Neural-network predictions for possibly hypothetical materials (not calculations).

Within ML-r²SCAN, Sc2Al5Cu6Pt3 (Pmmn) is found to have an imaginary dielectric function ε_2 (interband only) at 1.5 eV of 21.0. HfRh3 (Pm-3m) was studied in ML-r²SCAN, where its imaginary dielectric function ε_2 (interband only) at 1.5 eV equals 39.0. Within ML-r²SCAN, HfPdRh4 (F-43m) is found to have an imaginary dielectric function ε_2 (interband only) at 1.5 eV of 42.2. Within ML-r²SCAN, Cu3SeS2 (Cmcm) is found to have an imaginary dielectric function ε_2 (interband only) at 1.5 eV of 2.26. La6Be4Zn2GaCu3Ge8 (P2/m) was studied in ML-r²SCAN, where its imaginary dielectric function ε_2 (interband only) at 1.5 eV equals 19.6. La2MgPd4Si3 (P-4m2) was studied in ML-r²SCAN, where its imaginary dielectric function ε_2 (interband only) at 1.5 eV equals 15.3. Within ML-r²SCAN, Fe8Al2Ge (C2/m) is found to have an imaginary dielectric function ε_2 (interband only) at 1.5 eV of 19.9. Ca2CuRhN2 (Pmmm) was studied in ML-r²SCAN, where its imaginary dielectric function ε_2 (interband only) at 1.5 eV equals 4.35. Ba2Ni4SbAs3 (P-4m2) was studied in ML-r²SCAN, where its imaginary dielectric function ε_2 (interband only) at 1.5 eV equals 12.1. Within ML-r²SCAN, MgHfPd4Ga2 (P4/mmm) is found to have an imaginary dielectric function ε_2 (interband only) at 1.5 eV of 11.1. Within ML-r2SCAN+rVV10, Ca2Ag3BiSn4 (P-4m2) is found to have an imaginary dielectric function ε_2 (interband only) at 1.5 eV of 21.9. Within ML-r²SCAN, Pd2CrGa (P4/mmm) is found to have an imaginary dielectric function ε_2 (interband only) at 1.5 eV of 30.0. Within ML-r2SCAN+rVV10, Ca2MgGaBiRh4 (P-4m2) is found to have an imaginary dielectric function ε_2 (interband only) at 1.5 eV of 23.8. Within ML-r²SCAN, Sr5ScMg6 (Immm) is found to have an imaginary dielectric function ε_2 (interband only) at 1.5 eV of 11.0. CeNi5 (P6/mmm) was studied in ML-r²SCAN, where its imaginary dielectric function ε_2 (interband only) at 1.5 eV equals 39.0. Within ML-r²SCAN, Co6Cu21Ag3Sn16 (P-3m1) is found to have an imaginary dielectric function ε_2 (interband only) at 1.5 eV of 30.4. Sr3MgZn2Cu3 (I4/mmm) was studied in ML-r²SCAN, where its imaginary dielectric function ε_2 (interband only) at 1.5 eV equals 17.0. Within ML-r²SCAN, Mn4Fe17P6C6 (I4/mcm) is found to have an imaginary dielectric function ε_2 (interband only) at 1.5 eV of 27.4. La8Co4In (P4_3) was studied in ML-r²SCAN, where its imaginary dielectric function ε_2 (interband only) at 1.5 eV equals 30.2. Within ML-r²SCAN, MgCu4Pd8 (I4/mmm) is found to have an imaginary dielectric function ε_2 (interband only) at 1.5 eV of 24.9. Sr10Sn9Ge3Pd12 (P-3m1) was studied in ML-r²SCAN, where its imaginary dielectric function ε_2 (interband only) at 1.5 eV equals 15.9. NiScSi2 (Pmn2_1) was studied in ML-r²SCAN, where its imaginary dielectric function ε_2 (interband only) at 1.5 eV equals 20.2. CrIrGa (I4mm) was studied in ML-r²SCAN, where its imaginary dielectric function ε_2 (interband only) at 1.5 eV equals 25.5. Zr2TiC3 (P-3m1) was studied in ML-r²SCAN, where its imaginary dielectric function ε_2 (interband only) at 1.5 eV equals 18.2. InGa2Fe2Ni7B4 (P-4m2) was studied in ML-r²SCAN, where its imaginary dielectric function ε_2 (interband only) at 1.5 eV equals 25.2. Within ML-r²SCAN, Ca5MgIn3 (P6_3/mcm) is found to have an imaginary dielectric function ε_2 (interband only) at 1.5 eV of 17.7. Ba5La5Zn10In3Pd2 (Cm) was studied in ML-r²SCAN, where its imaginary dielectric function ε_2 (interband only) at 1.5 eV equals 23.8. Zr5In3S (P6_3/mcm) was studied in ML-r²SCAN, where its imaginary dielectric function ε_2 (interband only) at 1.5 eV equals 23.6. Ge3Te2PdSe3 (P6_3mc) was studied in ML-r²SCAN, where its imaginary dielectric function ε_2 (interband only) at 1.5 eV equals 19.8. Na15Mg7Sn4Ge6 (P-42m) was studied in ML-r²SCAN, where its imaginary dielectric function ε_2 (interband only) at 1.5 eV equals 9.8. Ca3Ir2Ga7 (R-3m) was studied in ML-r²SCAN, where its imaginary dielectric function ε_2 (interband only) at 1.5 eV equals 23.5. Cr5GaSn2 (I4/mcm) was studied in ML-r²SCAN, where its imaginary dielectric function ε_2 (interband only) at 1.5 eV equals 21.5.